Fr2 Nb2 Nd2 O9 [R3m, No. 160]
functional: ML-r²SCAN
elastic stiffness constant C<sub>11</sub>: 178 GPa

C2 S1 Te3 Y6 [C2/m, No. 12]
functional: ML-r²SCAN
elastic stiffness constant C<sub>11</sub>: 161 GPa

Ga5 Ir3 Rh6 Ta10 [Pm, No. 6]
functional: ML-r²SCAN
elastic stiffness constant C<sub>11</sub>: 360 GPa

In1 S3 [P-4c2, No. 116]
functional: ML-r²SCAN
elastic stiffness constant C<sub>11</sub>: 54 GPa

F4 Mn1 Zn1 [Pnc2, No. 30]
functional: ML-r2SCAN+U
elastic stiffness constant C<sub>11</sub>: 143 GPa

Ca3 Ga2 Pt2 Se2 Sn2 [I-43m, No. 217]
functional: ML-r²SCAN
elastic stiffness constant C<sub>11</sub>: 102 GPa

Au4 Co1 Pd4 [I4/mmm, No. 139]
functional: ML-r²SCAN
elastic stiffness constant C<sub>11</sub>: 245 GPa

Ca8 Sb1 Si5 [I-4, No. 82]
functional: ML-r²SCAN
elastic stiffness constant C<sub>11</sub>: 88 GPa

GaHg2Nb2Se8 [Imm2]
functional: ML-r²SCAN
elastic stiffness constant C<sub>11</sub>: 69 GPa

C2H5N4O3PZn [P21/c]
functional: ML-r2SCAN+rVV10
elastic stiffness constant C<sub>11</sub>: 45 GPa

YIr2Si2 [P4/nmm]
functional: ML-r²SCAN
elastic stiffness constant C<sub>11</sub>: 273 GPa

Ga3 O1 Re4 [Cmmm, No. 65]
functional: ML-r²SCAN
elastic stiffness constant C<sub>11</sub>: 368 GPa